TlAlCr$_{2}$O$_{8}$ in C2/m, no. 12 / ML-r2SCAN / hole effective mass m$_{h}$* 2.46 m_e
Ti2Co2SnTe in P-4m2 / ML-HSE06 with spin-orbit coupling where it matters, averaged at 300 K, over all directions / HSE06 mean hole effective mass m$_{h}$* 1.20 m_e
LiGe$_{3}$SbTe$_{5}$ in R3m, no. 160 / ML-r2SCAN+rVV10 / hole effective mass m$_{h}$* 0.35 m_e
CdHfN$_{2}$ in I$\bar{4}$2d, no. 122 / ML-HSE06 with spin-orbit coupling where it matters, averaged at 300 K, over all directions / HSE06 mean hole effective mass m$_{h}$* 1.32 m_e
LiBiP$_{2}$O$_{7}$ in C2, no. 5 / ML-r2SCAN / hole effective mass m$_{h}$* 1.94 m_e
Fr$_{2}$PuF$_{6}$ in P$\bar{3}$m1, no. 164 / ML-r2SCAN / hole effective mass m$_{h}$* 48 m_e
C$_{4}$H$_{8}$ScF$_{4}$N$_{5}$ in P$\bar{1}$, no. 2 / ML-r2SCAN+rVV10 / hole effective mass m$_{h}$* 7.0 m_e
C$_{13}$H$_{14}$N$_{4}$O$_{4}$ in P$\bar{1}$, no. 2 / ML-r2SCAN+rVV10 / hole effective mass m$_{h}$* 9.6 m_e
Cs4AmAgI6Br2 in I222 / ML-r2SCAN+rVV10 / hole effective mass m$_{h}$* 3.4 m_e
GdIn13Se21 in P3 / ML-r2SCAN+rVV10 / hole effective mass m$_{h}$* 2.01 m_e
P$_{8}$H$_{10}$Cl$_{2}$ in C2/c, no. 15 / ML-r2SCAN+rVV10 / hole effective mass m$_{h}$* 1.87 m_e
PbGe(AsO$_{4}$)$_{2}$ in C2/m, no. 12 / ML-r2SCAN / hole effective mass m$_{h}$* 2.30 m_e
Ag$_{2}$YNb$_{5}$O$_{15}$ in P4/mbm, no. 127 / ML-r2SCAN / hole effective mass m$_{h}$* 4.8 m_e
Sr6As2NBr3 in C2/m / ML-r2SCAN+rVV10 / hole effective mass m$_{h}$* 5.5 m_e
Fe$_{6}$NiO$_{8}$ in Fm$\bar{3}$m, no. 225 / ML-r2SCAN+U / hole effective mass m$_{h}$* 4.4 m_e
Te$_{9}$P$_{5}$Se$_{6}$Br$_{2}$Cl$_{3}$ in Pna2$_{1}$, no. 33 / ML-r2SCAN+rVV10 / hole effective mass m$_{h}$* 2.41 m_e
TbAgTe$_{2}$ in I4$_{1}$md, no. 109 / ML-r2SCAN, averaged at 300 K, over all directions / average effective mass of holes 0.37 m_e
Ba9B60O20 in P21 / ML-r2SCAN+rVV10 / hole effective mass m$_{h}$* 0.87 m_e
Ca$_{6}$SiO$_{8}$ in Fm$\bar{3}$m, no. 225 / ML-r2SCAN / hole effective mass m$_{h}$* 2.14 m_e
TlBaF$_{5}$ in C2/c, no. 15 / ML-r2SCAN / hole effective mass m$_{h}$* 5.8 m_e
niocalite (Ca$_{7}$NbSi$_{4}$O$_{17}$F) / ML-r2SCAN / hole effective mass m$_{h}$* 13.0 m_e
CuCr$_{3}$O$_{8}$ in C2/m, no. 12 / ML-r2SCAN / hole effective mass m$_{h}$* 4.4 m_e
ZrTa$_{2}$O$_{6}$(O$_{2}$) in F222, no. 22 / ML-r2SCAN / hole effective mass m$_{h}$* 2.67 m_e
TlAgTcCl6 in P3121 / ML-r2SCAN+rVV10 / hole effective mass m$_{h}$* 4.2 m_e
RaTl$_{2}$FeIO$_{8}$ in P$\bar{1}$, no. 2 / ML-r2SCAN+U / hole effective mass m$_{h}$* 3.9 m_e
MnRu2O4 in I41/a / ML-r2SCAN+U / hole effective mass m$_{h}$* 3.9 m_e
CaHf(SO$_{4}$)$_{3}$ in R3c, no. 161 / ML-r2SCAN / hole effective mass m$_{h}$* 12.8 m_e
RbTl$_{2}$BiBr$_{6}$ in R3, no. 146 / ML-r2SCAN+rVV10 / hole effective mass m$_{h}$* 3.4 m_e
NaTlCeCl6 in P-31c / ML-r2SCAN+rVV10 / hole effective mass m$_{h}$* 1.56 m_e
NaLi$_{2}$Al$_{6}$Ag$_{3}$S$_{12}$ in Cm, no. 8 / ML-r2SCAN / hole effective mass m$_{h}$* 2.17 m_e
Cs2UI2Cl4 in I4/mmm / ML-r2SCAN+U / hole effective mass m$_{h}$* 9.1 m_e
Na$_{2}$ScGdSi$_{4}$O$_{12}$ in C2, no. 5 / ML-r2SCAN / hole effective mass m$_{h}$* 5.4 m_e